## monoclinic Al4SmC3N [C2/m]
ML-r²SCAN + SOC results
remark: 4f levels left out
r2SCAN gap with the coupling: 0.5 eV

## monoclinic WScO4Cl [C2/m]
ML-r²SCAN + SOC results
r2SCAN gap with the coupling: 3.9 eV

## trigonal MgLaCsBr6 [P-31c]
ML-r²SCAN + SOC results
r2SCAN gap with the coupling: 4.4 eV

## orthorhombic K3LaB2O6 [Pnnm]
ML-r²SCAN + SOC results
r2SCAN gap with the coupling: 3.8 eV

## monoclinic CoAsSb [P21/c]
ML-r²SCAN + SOC results
r2SCAN gap with the coupling: 0.1 eV

## triclinic ZnRb2CsFrP2 [P1]
ML-r²SCAN + SOC results
r2SCAN gap with the coupling: 1.0 eV

## triclinic C16B12F3CsO4 [P-1]
ML-r²SCAN + SOC results
r2SCAN gap with the coupling: 1.3 eV

## monoclinic CeBa2SbO6 [C2/m]
ML-r²SCAN + SOC results
r2SCAN gap with the coupling: 1.0 eV

## monoclinic Rb4K2H3Se3Cl3 [P21/m]
ML-r²SCAN + SOC results
r2SCAN gap with the coupling: 3.3 eV

## monoclinic Pb13H13ClFNO6 [P21]
ML-r²SCAN + SOC results
r2SCAN gap with the coupling: 2.1 eV

## orthorhombic Ga3LaSrO7 [Cmm2]
ML-r²SCAN + SOC results
r2SCAN gap with the coupling: 4.0 eV

## monoclinic C12H10NiO5Se [C2/c]
ML-r²SCAN + SOC results
r2SCAN gap with the coupling: 2.5 eV